A fitted model's guesses for materials that may not exist (not calculations).

We ran ML-r2SCAN, quasi-harmonic to first order on cubic BaY₂O₄ [Fd3̄m, cubic] and found that its r²SCAN orientation-averaged coefficient of linear thermal expansion at 300 K is 6.4 ppm/K.
We ran ML-HSE06 + spin-orbit coupling on the interface of Cd₀.₂₅Zn₀.₇₅O with Al₀.₄₃₇₅Ga₀.₅₆₂₅N on Mg₀.₃₁₂₅Zn₀.₆₈₇₅O(0001) (remark: this method failed a lab check) and found that its valence band offset E_v(Cd₀.₂₅Zn₀.₇₅O) − E_v(Al₀.₄₃₇₅Ga₀.₅₆₂₅N) is 0.40 eV.
When a-ZrO₂ with a crystalline CdGa overlayer is calculated with ML-r2SCAN (remark: a learned potential made the glass), the unrelaxed work of separation is 0.64 J m⁻².
When orthorhombic AgLaHfS₄ [Imma, orthorhombic] is calculated with ML-r2SCAN, the G is 20.5 GPa.
We ran ML-r2SCAN on cubic BaSnO₃ (110) [Pm3̄m, cubic] (from the bulk band edges) and found that its ionization potential (IP) is 6.82 eV.
When tetragonal YBi₂O₄Cl [P4/mmm, tetragonal] is calculated with ML-r2SCAN, the high-frequency dielectric constant ε_∞ (r2SCAN) is 5.07.
We ran ML-HSE06 + spin-orbit coupling on In0.5625Ga0.4375As/InP on InP0.5Sb0.5(001) (remark: this method failed a lab check) and found that its valence band offset E_v(In₀.₅₆₂₅Ga₀.₄₃₇₅As) − E_v(InP) is 0.36 eV.
We ran ML-r2SCAN+rVV10 with HSE06 band edges on Fm-3m Al(111) on P-3m1 SrZn2P2(0001) (remark: this method failed a lab check) and found that its E_c − E_F at the interface is 0.77 eV.
When Se₆₇Te₁₈Ge₉As₆ glass is calculated with ML-HSE06 (remark: a learned potential made the glass), the estimated bandgap without tail states is 1.88 eV.
We ran ML-r2SCAN on the Ge(001)–NiAl interface and found that its interface energy per unit area is 1.26 J m⁻².
We ran ML-HSE06 + spin-orbit coupling on the interface of InAs with AlAs₀.₇₅Sb₀.₂₅ on AlSb(110) (remark: this method failed a lab check) and found that its conduction band offset E_c(AlAs₀.₇₅Sb₀.₂₅) − E_c(InAs) is 0.89 eV.
When the Fm3̄m Rh(110)/Fm3̄m Li₂O(111) contact is calculated with ML-r2SCAN+rVV10 with HSE06 band edges (remark: this method failed a lab check), the E_c − E_F at the interface is 3.69 eV.
When orthorhombic Zr₄Sc₂CrIn₂N₄ [Amm2, orthorhombic] is calculated with ML-r2SCAN, the bulk elastic modulus is 145 GPa.
We ran an ML model of a dielectric-dependent hybrid + spin-orbit coupling on the interface of Sr₀.₅Pb₀.₅Ti₀.₇₅Ge₀.₂₅O₃ with LaScO₃ on Ba₀.₅Pb₀.₅TiO₃(001) (remark: this method failed a lab check) and found that its conduction band offset E_c(LaScO₃) − E_c(Sr₀.₅Pb₀.₅Ti₀.₇₅Ge₀.₂₅O₃) is 2.63 eV.
When Pn3̄m Ag₂O(110) on top of C2/m Ga₂O₃(100) is calculated with ML-r2SCAN+rVV10 with HSE06 band edges, the valence band offset E_v(Ag₂O) − E_v(Ga₂O₃) is 2.18 eV.
When AgCuAl2S4 [Pc] is calculated with ML-r2SCAN+rVV10, the estimated band gap is 2.23 eV.